Estimates, from a fitted model

compound | ML-estimated Debye θ [kelvins]
Au5S | 110
TlDyNa2Si2SeO9 | 360
In5Re3Ce2 | 200
Nb0.875V2.625Bi2S2 | 220
Ag0.74Pt0.26Te2 | 180
Mn2Te5 | 190
CoFe3Ba2Te2O4 | 250
ZrPtSn | 320
Ag5NbNiO8Zn2 | 280
Sc4Ge7O20 | 530
orthorhombic CaSiPd [Pnma] | 300
CaCo1.4175Ni0.378Pt0.0945As2 | 270
Al5Sr4RbSi6 | 320
RuGaBa4S8 | 230
Ni6AlSi2 | 420
YMnAs2Os | 280
ZrGePd2 | 230
Zr0.11Rh0.89 | 430
Ta2Ba2O7 | 350
tetragonal Ge3Re2In3 [I4/mcm] | 270
CuPt2 | 290
Cr4P0.9As2.1 | 400
K2Ta4CdO12 | 390
Tl3Rh | 140